ML estimates for materials that may not exist (not calculations).

ML-r²SCAN+U run on Ca3GeO8 (P63mc) finished: mh (∥ ab) = 3.7 m_e
ML-r2SCAN run on Rb3AlO3 (P21/c) finished: conduction-band polaron binding energy = 125 meV